Estimates, from a fitted model

For each compound: ML-estimated Debye temperature [K]; ML-estimated volume per atom [Å³]
TiTa2Mo: 290 17.24
Sn3.85Pd2Rh0.15O: 210 19.54
Ce0.6La0.4: 130 35.4
BaFe2TeSe2: 190 26.2
Nb4SiZn: 420 16.48
Mn6Sn6Rh: 310 18.01
AgGa0.7In0.3S2: 240 22.2
BaCu2SnS2O2: 280 18.66
CaPtAs2: 260 20.5
SrBeMoP2: 400 18.47
Ca0.04Mg0.96AsPd1.25: 250 16.99
LuPtCu4: 270 14.31
Cu2TlGaSe4: 230 23.4
Li0.88Nb3O0.16N3.84: 560 10.21
Ba5Ga5Rh: 170 30.3
Pm-3m In0.708Pd0.2424Ba0.5656Au0.484: 170 27.0
SrSn2Pd2: 200 22.9
Si9Cd38: 170 21.2
TiSnBr: 220 23.5
LiGe2Rh: 330 14.68
BAsC2H9: 270 10.13
CuInCd2S4: 240 23.1
Nb0.15Zr0.85As1.4Se0.5: 350 19.50
Ba3In2Se7: 180 31.0
Co1.25Au0.75Ge0.25: 260 13.51
NiCuAsF: 260 13.14
CaPdO3: 490 11.24
CdPPt2: 200 16.32
MgLa6Sb15: 220 29.4
RbCo2As2: 250 20.3
CsAlGe4Sb4Te12: 160 32.8
TbInPd2: 230 19.20